To the reader: each result here is what a machine-learned model estimates the named functional would give, not a calculation or measurement. Some random noise has been added.

This section concerns Al at an interstitial site sitting between the amorphous Al0.9Mg0.1O1.45 film and the SiGe(001) surface (remark: an idealized interface; a learned potential made the glass), whose segregation energy per atom (most stable interface position minus a position inside the semiconductor) in estimated r2SCAN is about -3.1 eV.
Note that the estimated r2SCAN work of separation (relaxed separated slabs minus the joined interface, per unit area, with the impurity on its preferred side) for Ca(111) on N-ended ε-Fe2N-type Ta2N(11-21) with F at 3/4 monolayer coverage trapped beneath the film (remark: not checked against measurements) is 1.2 J/m2.
The estimated r2SCAN prediction for the minimum segregation energy (interface minus semiconductor interior, at the most favourable site) of the LaH2 (relaxed from COD 1538926)/Si(111) heterointerface hosting the Ag_i defect (remark: an idealized interface) is about -0.6 eV.
The defect-pair binding energy (all species neutral, positive for attraction) for an interstitial Ta atom as a nearest neighbour of Pt at a site normally held by Ga in InGaAs2, according to estimated HSE06, is about 1.9 eV.
Within estimated r2SCAN+rVV10, the relaxed separation work for TiN(001) deposited over H at a dose of 4.8e14 cm^-2 on CrB-type VB(111) (remark: this method has passed no lab check, and failed one on pairs that react) comes to 1.59 J/m2.
For Ge with interstitial Al sitting right next to Ti on a host lattice site (remark: all defects neutral), the pair binding energy at the estimated HSE06 level of theory is 1.51 eV.
At the estimated r2SCAN level, the interface segregation energy (referenced to the dopant inside the semiconductor, negative if the best interface site attracts it) for the Ni3Ge/Ge(110) interface with the Sn_Ge substitutional defect (remark: an idealized interface) is -0.28 eV.
The table lists the estimated HSE06 defect-pair binding energy for WS2 (P63/mmc) with a vacant W site sitting right next to a single Na atom replacing W (remark: all defects neutral) as 0.5 eV.
Here the association energy (energy released on pairing, with all species neutral) for O at a site normally held by C next to Br substituting for C in 3C-SiC is given by estimated HSE06 as 1.6 eV.
The estimated r2SCAN data give the interfacial segregation energy (energy at the preferred interface site, taking the semiconductor interior as zero) for the Y5Ge3 (Mn5Si3 type)/Si(111) heterointerface hosting the W_i defect (remark: an idealized interface) as -2.4 eV.
Within the estimated r2SCAN approximation, the interfacial work of separation for an overlayer of NiAl(110) on CoSi2(111) (fluorite structure) with Cl at 0.62 monolayer coverage at the buried interface (remark: not checked against measurements) takes the value 0.3 J/m².
Entry for the Br-on-S substitution immediately neighbouring the Re-on-W substitution in bulk 2H-WS2 (remark: all defects neutral): estimated HSE06 pairwise binding energy = 1.08 eV.
For the relaxed separation work (lower of the values for leaving the impurity on the film or on the substrate) for the Ta(110)/ZrO2-ended cubic perovskite-type BaZrO3(001) junction incorporating a sheet density of 1.3e15 H atoms per cm² (remark: not checked against measurements), the estimated r2SCAN value is about 0.47 J/m².
